Estimated by a model fitted to DFT

At the ML-estimated r²SCAN+rVV10 level, the RuAl(100) (Pm-3m)/Cu2ZnSiTe4(001) (I-42m) interface (remark: this method failed a lab check: work of separation) shows a work of separation of 2.97 J/m².

At the ML-estimated r²SCAN+rVV10 level, the CoSn(10-10) (P6/mmm)/CaO2(001) (I4/mmm) interface (remark: this method failed a lab check: work of separation) shows a work of separation of 2.62 J/m².

According to ML-estimated r²SCAN+rVV10, Al(001) on PbF2(110) (fluorite structure) (remark: this method failed a lab check: a work of adhesion's change between two substrates) has a work of separation of 0.84 J/m².

At the ML-estimated r²SCAN+rVV10 level, the CuTe(001) (Pmmn)/SiC(111)B (F-43m) interface (remark: this method failed a lab check: work of separation) shows a work of separation of 0.66 J/m².